| crystal | symmetry | functional | effective hole mass for density of states calculations [mₑ] |
|---|---|---|---|
| Na2CdW2O8 | P-1 | ML-DFT-r2SCAN | 5.9 |